Estimated by a model fitted to DFT

When VTc(111)/PdTe(101̄0) is calculated with ML-r²SCAN+rVV10, the interfacial work of separation is 3.05 J/m^2. We ran ML-r²SCAN+rVV10 on Mo₂N(001)/PdCu₃(100) and found that its interfacial work of separation is 3.11 J/m^2. When FeNi₃(111)/tetragonal PbTiO₃(100) is calculated with ML-r²SCAN+rVV10 (remark: this method failed a lab check: work of separation), the interfacial work of separation is 1.65 J/m^2. We ran ML-r²SCAN+rVV10 on HfW₂(100)/Ir₂Si(001) and found that its interfacial work of separation is 5.55 J/m^2. When Fm-3m Au(100) on R-3c GaF3(10-14) is calculated with ML-r²SCAN+rVV10 (remark: this method failed a lab check: work of separation), the interfacial work of separation is 0.52 J/m^2. We ran ML-r²SCAN+rVV10 on P63/mmc AuSn(0001) on P-3m1 Sc2C(0001) and found that its interfacial work of separation is 2.82 J/m^2. We ran ML-r²SCAN+rVV10 on Pnma LaScO3(100) on Fd-3m Si(100) and found that its interfacial work of separation is 1.59 J/m^2. When W(110) in contact with B-terminated Ta₂B(001) (CuAl2 structure) is calculated with ML-r²SCAN+rVV10 (remark: this method has passed no lab check, and failed one on pairs that react), the interfacial work of separation is 5.98 J/m^2. When Fm-3m Al(100) on Pm-3m PrB6(111) is calculated with ML-r²SCAN+rVV10, the interfacial work of separation is 1.41 J/m^2. When ZrB₂(112̄0)/Al(100) is calculated with ML-r²SCAN+rVV10, the interfacial work of separation is 3.28 J/m^2. When RuGa₂(111)/KO(110) is calculated with ML-r²SCAN+rVV10, the interfacial work of separation is 0.93 J/m^2. When HoRh(110)/LaNi₂(110) is calculated with ML-r²SCAN+rVV10, the interfacial work of separation is 2.7 J/m^2. We ran ML-r²SCAN+rVV10 on YCo₅(112̄1)/BeO(112̄0) (remark: this method failed a lab check: work of separation) and found that its interfacial work of separation is 1.44 J/m^2. We ran ML-r²SCAN+rVV10 on HfTe₅(010)/RhTe(101̄1) and found that its interfacial work of separation is 0.87 J/m^2. We ran ML-r²SCAN+rVV10 on TaB₂(0001)/YH₂(111) and found that its interfacial work of separation is 2.83 J/m^2. When Ni(001) in contact with TiO₂(101) (rutile structure) is calculated with ML-r²SCAN+rVV10 (remark: this method failed a lab check: a work of adhesion's change between two substrates), the interfacial work of separation is 1.72 J/m^2.